crystal  symmetry  case  method  ionization potential [eV]
LiZnCr(PO₄)₂  P2₁  (001) surface, from the bulk band edges  ML-HSE06  9.30
CdS₂  P4₃2₁2  (102) surface, from the bulk band edges  ML-HSE06  6.03
Cu₂MnHfS₄  Pmn2₁  (110) surface, from the bulk band edges  ML-r2SCAN  5.44
CsCrTe2  R3m  (10-14) surface, from the bulk band edges  ML-HSE06  3.92